Surrogate-model predictions

Compound  Theory  Remark  Work of separation [J/m^2]
I41/amd YSi2(001) on F-43m GaP(110)  ML-predicted r²SCAN+rVV10  this method failed a lab check: work of separation  1.06
palladium (001)/lanthanum scandate (001) stack  ML-predicted r²SCAN+rVV10  this method failed a lab check: a work of adhesion's change between two substrates  1.6
hexagonal AuSn (0001)/cubic cobalt disilicide (110)  ML-predicted r²SCAN+rVV10  -  2.3
Pmc21 AlGaN2(010) [wurtzite (10-10)] on P-3m1 CaZn2P2(10-11)  ML-predicted r²SCAN+rVV10  -  1.14
I4/mmm Na3PaF8(110) on F-43m LiAlGe(110)  ML-predicted r²SCAN+rVV10  -  0.87
AuCu3-type TmIn3 (100)/orthorhombic ruthenium diboride (001)  ML-predicted r²SCAN+rVV10  -  3.22
fcc copper (100)/tetragonal tribarium silicate (001)  ML-predicted r²SCAN+rVV10  this method failed a lab check: work of separation  1
β-NaN3 (11-20)/c-BN (110)  ML-predicted r²SCAN+rVV10  -  0.6
cubic argon (110)/cubic copper(I) chloride (110)  ML-predicted r²SCAN+rVV10  -  0.17
monoclinic tantalum diantimonide (10-1)/hexagonal zirconium (10-10)  ML-predicted r²SCAN+rVV10  -  2.6
tetragonal molybdenum dioxide (001)/monoclinic titanium trisulfide (001)  ML-predicted r²SCAN+rVV10  this method failed a lab check: work of separation  0.84
orthorhombic nickel germanide (001)/orthorhombic diniobium carbide (201)  ML-predicted r²SCAN+rVV10  -  3.68
monoclinic Pt3Si (110)/L10 platinum manganese (110)  ML-predicted r²SCAN+rVV10  -  3.6
cubic LaPb3 (111)/fluorite-type praseodymium dihydride (111)  ML-predicted r²SCAN+rVV10  -  1.13
fcc copper (110)/bcc tungsten (100)  ML-predicted r²SCAN+rVV10  -  4.37
fcc palladium (111)/hexagonal tantalum disulfide (0001)  ML-predicted r²SCAN+rVV10  -  1.8
tetragonal tin (100)/cubic scandium trialuminide (111)  ML-predicted r²SCAN+rVV10  -  1.65
β′-TaRu (110)/orthorhombic Ir2Si (001)  ML-predicted r²SCAN+rVV10  -  4.91
orthorhombic scandium digermanide (010)/hexagonal Zr5Si3 (10-10)  ML-predicted r²SCAN+rVV10  -  3.88
tetragonal titanium aluminide (001)/orthorhombic zirconium monosilicide (001)  ML-predicted r²SCAN+rVV10  -  3.49
cubic zirconium carbide (100)/trigonal MgAl2C2 (10-11)  ML-predicted r²SCAN+rVV10  this method failed a lab check: work of separation  2.28
barium (110)/Sc-terminated scandium diboride (0001) stack  ML-predicted r²SCAN+rVV10  this method has passed no lab check, and failed one on pairs that react  1.39
P-4m2 InGaP2(001) [zincblende (100)] on Fm-3m Li2Te(111)  ML-predicted r²SCAN+rVV10  -  0.7
hexagonal gallium nitride (0001)A/cubic boron phosphide (111)B  ML-predicted r²SCAN+rVV10  -  4.4
cubic iron (110)/orthorhombic Rb2PtS2 (001)  ML-predicted r²SCAN+rVV10  this method failed a lab check: work of separation  0.51
Be(0001) on Ca-ended CaTiO3(010) (orthorhombic perovskite structure)  ML-predicted r²SCAN+rVV10  this method failed a lab check: a work of adhesion's change between two substrates  1.13
hexagonal rhenium (0001)/hexagonal sodium phosphide (0001)  ML-predicted r²SCAN+rVV10  this method failed a lab check: work of separation  1.87
cubic V3Sn (100)/monoclinic niobium diantimonide (001)  ML-predicted r²SCAN+rVV10  -  3.29
tetragonal CoGa3 (111)/trigonal BaMg2P2 (0001)  ML-predicted r²SCAN+rVV10  this method failed a lab check: work of separation  1.22
Fm-3m LaTe(100) on P-421c Pd4Se(001)  ML-predicted r²SCAN+rVV10  -  2.75
CsCl-type TmTl (100)/rhombohedral diyttrium carbide (0001)  ML-predicted r²SCAN+rVV10  -  2.34
cubic ZrRu (110)/cubic scandium arsenide (100)  ML-predicted r²SCAN+rVV10  -  2.41